Crystal  Method  Remark  Formation energy [eV per atom]
amorphous Hf55Al45 oxynitride with 42% N  ML-r²SCAN+rVV10  a learned potential made the glass  -2.64
amorphous Zn-W-Li-O (cation ratio Zn:W:Li = 72:20:8)  ML-r²SCAN+rVV10  a learned potential made the glass  -1.83
amorphous (Al₀.₆₉Sc₀.₃₁)₂O₃  ML-r²SCAN+rVV10  a learned potential made the glass  -3.41
amorphous Ta₁₈.₈La₁₆.₄Al₅.₇O₁₆.₅N₄₂.₅  ML-r²SCAN+rVV10  a learned potential made the glass  -2.03
amorphous indium-silicon (31 at.% In and 69 at.% Si)  ML-r²SCAN+rVV10  a learned potential made the glass  0.14
amorphous gallium-arsenic-sulfur (21 at.% Ga, 24 at.% As and 55 at.% S)  ML-r²SCAN+rVV10  a learned potential made the glass  -0.36
amorphous La-doped Ta₂O₅ (10 cation % La)  ML-r²SCAN+rVV10  a learned potential made the glass  -3.11
amorphous Zr-Ta-B-O (cation ratio Zr:Ta:B = 54:40:6)  ML-r²SCAN+rVV10  a learned potential made the glass  -3.32
amorphous Al₁₇.₇B₁₄.₁Si₈.₄O₅₀.₂N₉.₆  ML-r²SCAN+rVV10  a learned potential made the glass  -2.57
amorphous La-Hf-Sc-O (cation ratio La:Hf:Sc = 51:45:4)  ML-r²SCAN+rVV10  a learned potential made the glass  -3.76
amorphous Ca-doped Al₂O₃ (14 cation % Ca)  ML-r²SCAN+rVV10  a learned potential made the glass  -3.26
amorphous Si66Co24B10  ML-r2SCAN  a learned potential made the glass  0.06
iron-tantalum-silicon glass (67 at.% Fe, 16 at.% Ta and 17 at.% Si)  ML-r2SCAN  a learned potential made the glass  -0.03
amorphous Fe57P27Co12Si4  ML-r2SCAN  a learned potential made the glass  -0.18
amorphous Y-Al-Hf-O (cation ratio Y:Al:Hf = 60:34:6)  ML-r²SCAN+rVV10  a learned potential made the glass  -3.65
amorphous Ni77Ir15Ta8  ML-r2SCAN  a learned potential made the glass  0.05
amorphous zirconium-selenium (12 at.% Zr and 88 at.% Se)  ML-r²SCAN+rVV10  a learned potential made the glass  -0.23
amorphous SiN₀.₄₉₃ (mass density 2.782 g cm⁻³)  ML-r²SCAN+rVV10  a learned potential made the glass  -0.44
amorphous Si₀.₃₅₇C₀.₆₄₃:H (16 at.% H, mass density 2.568 g cm⁻³)  ML-r²SCAN+rVV10  a learned potential made the glass  0.28
copper-zirconium glass (77 at.% Cu and 23 at.% Zr)  ML-r2SCAN  a learned potential made the glass  -0.06
amorphous niobium-silicon-boron (15 at.% Nb, 15 at.% Si and 70 at.% B)  ML-r2SCAN  a learned potential made the glass  -0.01
amorphous bismuth-indium-germanium-tellurium (9 at.% Bi, 8 at.% In, 19 at.% Ge and 64 at.% Te)  ML-r²SCAN+rVV10  a learned potential made the glass  -0.04
amorphous In76Si16Mg8 oxide  ML-r²SCAN+rVV10  a learned potential made the glass  -2.07
amorphous As28Ge18Te54  ML-r²SCAN+rVV10  a learned potential made the glass  0.09